Ca2PdRu3B4 in P2/m was studied in ML-r2SCAN, where its Drude plasma energy (maximum over directions) equals 3.40 eV. Within ML-r2SCAN+rVV10, RbAgS3 in C2/c (at 300 K) is found to have a lattice heat diffusivity of 0.49 mm²/s. Ca5PoSe4 in I4/m was studied in ML-r2SCAN shifted to the HSE06 gap, where its predicted blueshift of the absorption onset from the bandgap equals 0.693 eV. Within ML-HSE06, Pb8Pt7SiO24 in Pm-3m is found to have a bandgap calculated with spin–orbit coupling (SOC) of 0.80 eV. ZrNi3Si2 in C2/m was studied in ML-r2SCAN, where its elastic modulus equals 231 GPa. amorphous Ca–Mg–B–Si–O (18.4 at.% Ca, 15.2 at.% Mg, 9.2 at.% B, 3.2 at.% Si and 53.9 at.% O) was studied in ML-r2SCAN with HSE06's shift (remark: a learned potential made the glass; this method failed a lab check), where its n(633 nm) equals 1.702. Within ML-r2SCAN, Ti3AlAs2 in P6_3/mmc is found to have an imaginary relative permittivity (2nk) at 633 nm of 19.1. Y2CoRu4P3 in P-4m2 was studied in ML-r2SCAN, where its DOS at EF equals 0.493 per eV per atom.